Within ML-r2SCAN, Pd3CuSb [P21/m] is found to have a mean interband ε2 from 800 to 2500 nm of 37.4.
La6SbAs2N3 [C2/m] was studied in ML-r2SCAN, where its lowest plasmon equals 11.9 eV.
ZnCoS2 [Pmc21] (at 300 K) was studied in ML-r2SCAN, where its lattice thermal diffusivity equals 14.8 mm²/s.
Within ML-r2SCAN, BaCaSr2Zn [P4/mmm] is found to have a lowest plasma frequency of 1.99 eV.